Task: estimate the ML-r2SCAN+rVV10 result for IrGe(101) [Pnma] grown on HfN(100) [Fm-3m] (remark: this method failed a lab check).
Answer: work of separation 3.05 J/m²

Task: estimate the ML-HSE06 + SOC result for an In0.3125Ga0.6875P/AlAs0.8125P0.1875 heterostructure, strained to Al0.25Ga0.75As (001) (remark: this method failed a lab check).
Answer: electron barrier from the first layer into the second -0.22 eV

Task: estimate the ML-r²SCAN result for cubic LaGeNiSn(110) [F-43m].
Answer: adsorption energy of CH3 by r2SCAN 0.55 eV

Q: What does ML-r²SCAN give for Al3Ti on top of amorphous HfO2 (remark: a learned potential made the glass)?
A: The unrelaxed work of separation is 2.04 J/m².

Q: What does ML-r2SCAN+rVV10 give for tetragonal KPt11Ga20(001) [P4/mmm]?
A: The surface energy is 0.47 J/m².

Task: estimate the ML-r2SCAN+rVV10 result for the Ir(111)–single-layer GaSe interface.
Answer: unrelaxed work of separation 0.88 J/m²

Q: What does ML-r²SCAN give for a neutral Zr vacancy (VZr) in cubic Zr3AuN [Pm-3m] (under zirconium-rich conditions)?
A: The formation energy is 2.08 eV.

Q: What does ML-r2SCAN+rVV10 give for FeCo(110) [Pm-3m] grown on GaAs(111)B [F-43m] (remark: this method failed a lab check)?
A: The work of separation is 2.56 J/m².

Task: estimate the ML-r2SCAN with HSE06 band edges result for ZrGe on AlN(10-10) (remark: this method failed a lab check).
Answer: electron barrier 2.35 eV

Q: What does ML-r²SCAN give for hexagonal YCuPTe [P-6m2]?
A: The plasma frequency is 3.61 eV.

Q: What does ML-r2SCAN+U give for monoclinic Ca2CrVO7 [Cm]?
A: The bulk modulus is 82 GPa.

Q: What does ML-r²SCAN give for tetragonal K5Sc3O3F17 [P4/mnc] (remark: without LO-TO splitting)?
A: The highest zone-center phonon frequency is 1332 cm⁻¹.